Compound & Theory & Remark & Barrier height ΦBn [eV] \\
\hline
Pd₄S(001) on AlInP₂(001) [zincblende (100)] & ML-r2SCAN+rVV10 with HSE06 band edges & this method failed a lab check & 1.23 \\